Neural-network predictions for known or invented materials.

We ran ML-r²SCAN+rVV10 on amorphous gallium germanium oxide (Ga0.5Ge0.5O1.75) (remark: a learned potential made the glass) and found that its density is 4.59 g/cm³.

When a-SiYTiON (22.5 at.% Si, 14.2 at.% Y, 2.8 at.% Ti, 38.2 at.% O and 22.4 at.% N) is calculated with ML-DFT (r2SCAN) (remark: a learned potential made the glass), the formation energy is -2.52 eV/atom.

When a (11-20) slab of MgTiN2 (magnesium titanium nitride) [P63/mmc, hexagonal] is calculated with ML-RPBE, the adsorption energy of CO by RPBE is -1.04 eV.

We ran ML-r²SCAN+U on Rb2Cu3ZrF12 (rubidium copper zirconium fluoride) [P21/m, monoclinic] and found that its estimated band gap is 3.07 eV.